| Crystal | Space group | Functional | Plasma frequency ω<sub>p</sub> [eV] |
|---|---|---|---|
| Cu2GeSnAs4 | I-4 | ML-r²SCAN | 3.96 |
| Pd<sub>2</sub>Ni<sub>5</sub>V<sub>2</sub>Ca<sub>16</sub> | R-3m | ML-r²SCAN | 1.69 |
| AuMg<sub>4</sub>Ba<sub>2</sub>Sb<sub>3</sub> | P-4m2 | ML-r²SCAN | 2.43 |
| LaMn9Zn3 | C2/m | ML-r²SCAN | 1.83 |
| Na<sub>5</sub>Ti<sub>2</sub>P<sub>12</sub>Ru<sub>20</sub> | P-62m | ML-r²SCAN | 2.49 |
| YMnCu$_{4}$Ga$_{2}$ | Imm2 | ML-r²SCAN | 4.07 |
| Ru<sub>2</sub>La<sub>6</sub>Ba<sub>2</sub>N<sub>3</sub> | P4/mmm | ML-r²SCAN+rVV10 | 2.60 |
| Sc4Ni3C5 | C2/m | ML-r²SCAN | 2.41 |